Estimates, from a fitted model

# ML-estimated bandgap [eV]; ML-estimated average volume per atom [Å³ per atom]; ML-estimated elastic modulus [GPa]; ML-estimated high-frequency dielectric constant; ML-estimated bulk modulus [GPa]
Li$_{2.95}$Cu$_{0.05}$SH is 3.74, 11.6, 80, 4.23, 41
Ti$_{0.46}$Si$_{0.54}$O$_{2}$ is 4.09, 12.0, 170, 3.54, 110
P42/mmc PdO0.3Se0.7 is 0.53, 17.3, 65, 15.0, 120
Yb(InS$_{2}$)$_{3}$ is 1.35, 23, 65, 7.1, 67
OsS$_{1.97}$O$_{0.03}$ (#136) is 1.98, 15.0, 310, 13.8, 220
ScAsS$_{4}$ (#12) is 2.14, 23, 39, 5.9, 28
Cd0.94Zn0.06Te is 1.54, 33, 39, 7.2, 42
P$_{4}$RuO$_{4}$ is 3.18, 14.5, 130, 5.00, 77
LaSbBr$_{6}$ is 3.02, 33, 23, 4.62, 19
GeSiS (#129) is 1.03, 19.3, 90, 12.5, 53
MgHgSnSe$_{4}$ is 1.58, 27, 40, 7.1, 34
Na$_{2}$Ge$_{2}$Be$_{3}$S$_{8}$ is 3.42, 20, 52, 4.52, 35
Fm-3m Cs1.97Tl0.03Se is 2.99, 46, 15, 3.74, 14
Ir$_{0.67}$S$_{1.99}$Rh$_{0.01}$ is 1.59, 16.5, 200, 12.3, 120
Te2SiS6 is 1.98, 26, 25, 6.9, 16
KZnBS$_{3}$ is 3.53, 23, 35, 3.95, 25
KLaSi0.66Ge0.34S4 is 3.65, 26, 39, 4.78, 28
CeAl$_{2}$SbO$_{8}$ is 3.19, 12.0, 210, 3.74, 160
Cs$_{3}$ErCl$_{6}$ is 6.82, 37, 20, 2.54, 16
Ca$_{5.99}$Cs$_{0.01}$Hf$_{5}$S$_{16}$ is 2.23, 22, 90, 6.8, 71
Cu$_{0.1}$Ni$_{0.9}$F$_{2}$ is 4.84, 11.0, 110, 2.30, 110
Cu$_{2}$GeSe$_{1.7}$S$_{1.3}$ is 1.25, 20, 72, 10.5, 71
Nd$_{2}$SiPb$_{2}$O$_{9}$ is 2.65, 13.6, 140, 4.34, 130
InP$_{0.91}$As$_{0.09}$ is 1.26, 26, 80, 9.6, 67